Values estimated by a neural network for real and hypothetical materials (not first-principles results).

Task: estimate the ML-HSE result for a (010)-oriented surface of C3H10BaNO9P3 in P-1, no. 2 (from the bulk band edges).
Answer: ionization energy 7.79 eV

Q: What does ML-HSE give for the (110) surface of AlAs in F-43m (from the bulk band edges)?
A: The ionization energy is 5.78 eV.

Q: What does ML-HSE give for a (11-20)-oriented surface of Ge3SSe2 in P3m1, no. 156 (from the bulk band edges)?
A: The ionization energy is 4.89 eV.

Q: What does ML-HSE give for a (010)-oriented surface of CaInAlS4 in Cmcm, no. 63 (from the bulk band edges)?
A: The ionization energy is 7.48 eV.

Q: What does ML-r²SCAN give for a (110)-oriented surface of Y27PN26 in Fm-3m, no. 225 (from the bulk band edges)?
A: The ionization energy is 3.12 eV.

Q: What does ML-HSE give for a (10-1)-oriented surface of YIrO4 in P21/c, no. 14 (from the bulk band edges)?
A: The ionization energy is 6.50 eV.

Q: What does ML-r²SCAN give for a (001)-oriented surface of SbAsO4 in P-1, no. 2 (from the bulk band edges)?
A: The ionization energy is 6.33 eV.

Q: What does ML-r²SCAN give for the (110) surface of CaMgMo6S8 in P1 (from the bulk band edges)?
A: The ionization energy is 5.10 eV.

Q: What does ML-HSE give for a (103)-oriented surface of AgBTe2 in I-42d, no. 122 (from the bulk band edges)?
A: The ionization energy is 5.21 eV.

Q: What does ML-HSE give for a (001)-oriented surface of Ag2Mn(BO3)2 in P1, no. 1 (from the bulk band edges)?
A: The ionization energy is 6.10 eV.

Q: What does ML-HSE give for a (10-11)-oriented surface of Nb2SiSn2O10 in P3121, no. 152 (from the bulk band edges)?
A: The ionization energy is 7.14 eV.

Q: What does ML-HSE give for the (10-11) surface of InF3 in R-3c (from the bulk band edges)?
A: The ionization energy is 12.06 eV.